Estimated by a model fitted to DFT

{"compound": "Nb₂₁S₈(100) (I4/m) on top of Y₅Ge₃(101̄0) (P6₃/mcm)", "method": "surrogate r²SCAN+rVV10", "W_sep [J m-2]": 2.6}
{"compound": "SrAg₅(0001) (P6/mmm) on top of Rb₂Se(111) (Fm3̄m)", "method": "surrogate r²SCAN+rVV10", "remark": "this method failed a lab check: work of separation", "W_sep [J m-2]": 0.5}
{"compound": "P42/mnm TiO2(110) on F-43m Li2AgSb(110)", "method": "surrogate r²SCAN+rVV10", "W_sep [J m-2]": 1.3}
{"compound": "Ba₂NF(011̄2) (R3̄m) on top of Rb₂HgO₂(001) (I4/mmm)", "method": "surrogate r²SCAN+rVV10", "W_sep [J m-2]": 0.6}
{"compound": "MoC(101̄0) (P6̄m2) on top of Nb₂Se₉(001) (P1̄)", "method": "surrogate r²SCAN+rVV10", "remark": "this method failed a lab check: work of separation", "W_sep [J m-2]": 1}
{"compound": "V₃B₂(100) (P4/mbm) on top of CaPtO₃(010) (Cmcm)", "method": "surrogate r²SCAN+rVV10", "remark": "this method failed a lab check: work of separation", "W_sep [J m-2]": 5.9}
{"compound": "Cu(110) (Fm3̄m) on top of VP(101̄0) (P6₃/mmc)", "method": "surrogate r²SCAN+rVV10", "W_sep [J m-2]": 2.5}
{"compound": "CoB(110) (Pnma) on top of SiSe₂(010) (Ibam)", "method": "surrogate r²SCAN+rVV10", "remark": "this method failed a lab check: work of separation", "W_sep [J m-2]": 0.9}
{"compound": "PrOI(001) (P4/nmm) on top of Cu₂CdSnS₄(001) (I4̄2m)", "method": "surrogate r²SCAN+rVV10", "W_sep [J m-2]": 0.3}
{"compound": "Mo₂N(001) (I4₁/amd) on top of PtGeSe(010) (Pca2₁)", "method": "surrogate r²SCAN+rVV10", "remark": "this method failed a lab check: work of separation", "W_sep [J m-2]": 2.1}
{"compound": "LaSF(001) (P4/nmm) on top of SrBi₂Ta₂O₉(100) (Cmc2₁)", "method": "surrogate r²SCAN+rVV10", "W_sep [J m-2]": 1.1}
{"compound": "Nb₃B₂(100) (P4/mbm) on top of MnPt(001) (P4/mmm)", "method": "surrogate r²SCAN+rVV10", "W_sep [J m-2]": 4.6}
{"compound": "TmTl(100) (Pm3̄m) on top of PdGe(011) (Pnma)", "method": "surrogate r²SCAN+rVV10", "W_sep [J m-2]": 3.1}
{"compound": "TiAl₃(101) (I4/mmm) on top of Ti₅Te₄(110) (I4/m)", "method": "surrogate r²SCAN+rVV10", "W_sep [J m-2]": 1.6}
{"compound": "CoPt(101) (P4/mmm) on top of PtO₂(100) (Pnnm)", "method": "surrogate r²SCAN+rVV10", "remark": "this method failed a lab check: work of separation", "W_sep [J m-2]": 3}
{"compound": "Cmcm NiB(110) on P-3m1 Ni2In3(0001)", "method": "surrogate r²SCAN+rVV10", "W_sep [J m-2]": 2.8}